Estimates, from a fitted model

For each compound: ML-estimated zero-frequency dielectric constant; ML-estimated highest phonon frequency [THz]
Ca2MgIr2O7 is 15.4, 20.9
Li4InSbO6 (C2/c) is 13.1, 20.5
RbLiCrS4 is 8.1, 16.1
SmBr3O9 is 9.0, 26.1
Sr0.95Ca0.05I2 is 7.6, 4.03
Li0.16Ag0.84TiTe2 (P-3m1) is 25.4, 8.68
SrHf0.58Ti0.42O3 (Pm-3m) is 72, 23.1
Ba4Al6SO12 is 10.2, 27.7
CaGe4O9 is 10.6, 27.3
NbAgP4O13 is 9.7, 39.0
Zn0.41Co0.59O is 14.7, 16.0
La3Se2NO (C2/m) is 18.9, 15.1
PbMnO3 is 69, 18.4
Ca3Si0.64Ge0.36O is 27.7, 12.2
Ca2Yb3Zr3Ta3O20 is 25.2, 25.4
Fe0.7Cu0.3Al2O4 is 10.9, 24.9
Sm3TaS3O4 is 23.1, 19.7
Ca2Cr5NiO12 is 13.3, 22.5
LuNbO6Ti is 24.4, 26.0
Cs18Mn3GeS14 is 8.3, 10.7
Ba2TbNb0.96Te0.04Ce0.018O6.04 is 38.5, 24.3
Mg5Ta2Nb2O15 (P-3m1) is 15.9, 26.1
Ba5Nb2Sb2O15 is 24.0, 25.0
NaPO2 (Imm2) is 5.9, 30.9
SrSn0.18Ti0.82O3 (P4mm) is 232, 22.2
BaGd6Si7O24 is 10.6, 30.7
perovskite DyInO3 is 15.5, 18.8
Li3Zn3P3Mo2O18 is 9.1, 36.9
Pb2MgSi2O7 is 16.6, 31.9
Li0.9Cu0.1Cl is 7.9, 9.24